A fitted model's guesses for real and hypothetical materials (not simulated directly):

Crystal; Symmetry; Theory; Direct optical absorption coefficient α at λ = 589 nm [per μm]
Bi7Nb3O18; C2/m; ML-r²SCAN shifted to the HSE06 gap with spin–orbit coupling; 0
Al2Rb4S5; Pna21; ML-r²SCAN+rVV10 shifted to the HSE06 gap; 0
H10O4P10S2; P-1; ML-r²SCAN+rVV10 shifted to the HSE06 gap; 0
Ca2GaSbTe5; Cmc21; ML-r²SCAN+rVV10 shifted to the HSE06 gap; 19